Estimates for ideal, clean interfaces

Formula & Functional & Remark & Work of separation [J/m²] \\
\hline
Sc$_2$C(10-10)/Sr$_3$V$_2$O$_8$(0001) & ML-estimated r2SCAN+rVV10 & this method failed a lab check: work of separation & 1.61 \\
I4/mmm SrGa4(112) on Im-3 IrAs3(100) & ML-estimated r2SCAN+rVV10 & this method failed a lab check: work of separation & 1.45 \\
P-3m1 BaMg2As2(10-11) on P4mm BaTiO3(100) & ML-estimated r2SCAN+rVV10 & - & 0.98 \\
WC(10-10)/LaP(100) & ML-estimated r2SCAN+rVV10 & this method failed a lab check: work of separation & 1.77 \\